indium arsenide (InAs) (P63mc, No. 186), As interstitial, under the most favorable growth conditions for the defect / ML-r²SCAN with HSE06 band edges (remark: further charges may be stable) / formation energy ΔE_f with the Fermi level at the center of the bandgap: 2.41 eV
CuZn(110)–single-layer SnS interface / ML-r²SCAN+rVV10 with HSE06 band edges (remark: this method failed a lab check) / Schottky barrier to the conduction band: 0.97 eV
interface of HgxZn1−xS (x = 0.625) with HgxZn1−xS (x = 0.4375), pseudomorphic on ZnSe(110) / ML-HSE06 + spin-orbit coupling (remark: this method failed a lab check) / band offset VBM(Hg0.625Zn0.375S) − VBM(Hg0.4375Zn0.5625S): 0.16 eV
CaBi2SiO6 (I-42m, No. 121), O interstitial / ML-r²SCAN with HSE06 band edges (remark: further charges may be stable) / (0/−) acceptor level above the valence band: 1.40 eV
CsHoTe2(10-14) slab (R-3m, No. 166) / ML-r²SCAN+rVV10 (remark: 4f levels left out) / ionization potential: 4.41 eV
AlN(000-1) contacted by LaSe / ML-DFT (r2SCAN) / interfacial energy: 1.81 J/m2
a-Ga0.7Al0.3O0.91N0.39 on a GaN substrate / ML-r²SCAN with hybrid band edges (remark: a learned potential made the glass; this method failed a lab check) / electron tunneling barrier: 0.60 eV
Pb2Mo3O8 (R3m, No. 160) / ML-DFT (r2SCAN) / K_0: 63 GPa